Estimates for ideal, clean interfaces

Calculations on I4/mmm TiGa3(112) on C2/c YNbO4(010) with estimated r2SCAN+rVV10 (remark: this method failed a lab check: work of separation) yield a work of separation of 1.11 J/m².
With estimated r2SCAN+rVV10, we obtain for tetragonal Ba<sub>2</sub>Nb<sub>5</sub>O<sub>9</sub>(001) on cubic YMg(110) a work of separation of 1.77 J/m².
Calculations on tetragonal TaRu(101) on hexagonal Ti<sub>2</sub>InN(0001) with estimated r2SCAN+rVV10 yield a work of separation of 4.79 J/m².
Calculations on rhombohedral Al<sub>2</sub>O<sub>3</sub>(01-12) on orthorhombic SrCaSi(100) with estimated r2SCAN+rVV10 yield a work of separation of 1.05 J/m².
Calculations on monoclinic NbSe<sub>3</sub>(10-1) on trigonal SiTe<sub>2</sub>(10-10) with estimated r2SCAN+rVV10 yield a work of separation of 0.22 J/m².
Calculations on CuAu(101) deposited on Ti<sub>2</sub>N(110) with estimated r2SCAN+rVV10 (remark: this method has passed no lab check, and failed one on pairs that react) yield a work of separation of 3.1 J/m².
With estimated r2SCAN+rVV10, we obtain for cubic Mo<sub>3</sub>Ge(100) on rhombohedral Bi<sub>2</sub>Se<sub>3</sub>(0001) (remark: this method failed a lab check: work of separation) a work of separation of 2.33 J/m².
Calculations on B2 LiTl(100) on hexagonal MgB<sub>2</sub>(10-11) with estimated r2SCAN+rVV10 yield a work of separation of 1.53 J/m².
With estimated r2SCAN+rVV10, we obtain for Pm-3n V3Ge(100) on R-3 BaSnF6(01-12) (remark: this method failed a lab check: work of separation) a work of separation of 1.51 J/m².
With estimated r2SCAN+rVV10, we obtain for Fm-3m Ag(111) on Pm-3m CuAu3(111) a work of separation of 2.47 J/m².
With estimated r2SCAN+rVV10, we obtain for Fm-3m Ir(111) on I4/mcm W5Si3(101) a work of separation of 5.34 J/m².
With estimated r2SCAN+rVV10, we obtain for CsCl-type PrMg(100) on 3C-Ag(111) a work of separation of 1.85 J/m².
With estimated r2SCAN+rVV10, we obtain for hexagonal VB<sub>2</sub>(10-11) on orthorhombic PtGe(101) a work of separation of 2.41 J/m².
With estimated r2SCAN+rVV10, we obtain for orthorhombic Nb<sub>2</sub>B<sub>3</sub>(010) on orthorhombic Pd<sub>3</sub>S(001) a work of separation of 3.98 J/m².
With estimated r2SCAN+rVV10, we obtain for I4/mmm WSi2(001) on R-3m Ti8C5(0001) a work of separation of 4.83 J/m².
With estimated r2SCAN+rVV10, we obtain for Cu(111) deposited on SnO(001) (remark: this method failed a lab check: a work of adhesion's change between two substrates) a work of separation of 1.31 J/m².
With estimated r2SCAN+rVV10, we obtain for tetragonal BaTe<sub>3</sub>(100) on trigonal SrMg<sub>2</sub>As<sub>2</sub>(0001) a work of separation of 0.64 J/m².
With estimated r2SCAN+rVV10, we obtain for cubic HoTl(111) on cubic C(100) (remark: this method failed a lab check: work of separation) a work of separation of 3.28 J/m².
With estimated r2SCAN+rVV10, we obtain for RuAl(110) deposited on MgF<sub>2</sub>(101) (remark: this method failed a lab check: a work of adhesion's change between two substrates) a work of separation of 0.63 J/m².
Calculations on P63/mmc Ho(0001) on Pnma Nb2C(100) with estimated r2SCAN+rVV10 yield a work of separation of 3.77 J/m².
Calculations on I4/mmm WSi2(001) on Pm-3m YB6(110) with estimated r2SCAN+rVV10 yield a work of separation of 3.03 J/m².
With estimated r2SCAN+rVV10, we obtain for hexagonal La(0001) on cubic Sc<sub>3</sub>InN(110) a work of separation of 1.91 J/m².
With estimated r2SCAN+rVV10, we obtain for monoclinic Y<sub>2</sub>Si<sub>2</sub>O<sub>7</sub>(110) on monoclinic HfO<sub>2</sub>(111) a work of separation of 1.57 J/m².
With estimated r2SCAN+rVV10, we obtain for Fm-3m Ni(110) on P213 FeSi(110) (remark: this method failed a lab check: work of separation) a work of separation of 4.43 J/m².
Calculations on tetragonal HgCdTe<sub>2</sub>(001) [zincblende (100)] on cubic BaSe(100) with estimated r2SCAN+rVV10 yield a work of separation of 0.48 J/m².
Calculations on cubic CuCl(100) on kesterite-type Cu<sub>2</sub>ZnSnS<sub>4</sub>(100) with estimated r2SCAN+rVV10 yield a work of separation of 1.44 J/m².
With estimated r2SCAN+rVV10, we obtain for cubic HfC(100) on Nowotny–Juza LiZnN(110) (remark: this method failed a lab check: work of separation) a work of separation of 2.54 J/m².
With estimated r2SCAN+rVV10, we obtain for hexagonal Ti(0001) on rhombohedral RbLaSe<sub>2</sub>(0001) (remark: this method failed a lab check: work of separation) a work of separation of 0.3 J/m².
With estimated r2SCAN+rVV10, we obtain for tetragonal Ga<sub>2</sub>AsP(001) [zincblende (100)] on orthorhombic FeP<sub>2</sub>(101) a work of separation of 1.97 J/m².
With estimated r2SCAN+rVV10, we obtain for B2 TmTl(110) on tetragonal Pt<sub>3</sub>Ge(211) a work of separation of 3.45 J/m².
Calculations on tetragonal Sr<sub>3</sub>SiO<sub>5</sub>(101) on tetragonal BPO<sub>4</sub>(100) with estimated r2SCAN+rVV10 yield a work of separation of 1.44 J/m².
Calculations on CsCl-type VTc(100) on 3C-Ag(100) with estimated r2SCAN+rVV10 yield a work of separation of 3.6 J/m².